Surrogate-model predictions

surrogate r²SCAN+rVV10 run on iridium (001)/TaN-terminated tungsten carbide-structured tantalum nitride (10−11) interface (remark: this method has passed no lab check, and failed one on pairs that react) finished: work of separation = 4.65 J/m²
surrogate r²SCAN+rVV10 run on antifluorite dirhodium phosphide (111)/L12 ThRh3 (110) finished: work of separation = 3.3 J/m²
surrogate r²SCAN+rVV10 run on fcc platinum (111)/cubic magnesium stannide (111) (remark: this method failed a lab check: work of separation) finished: work of separation = 2.48 J/m²
surrogate r²SCAN+rVV10 run on B2 TiRe (100)/tetragonal zinc fluoride (100) (remark: this method failed a lab check: work of separation) finished: work of separation = 2.22 J/m²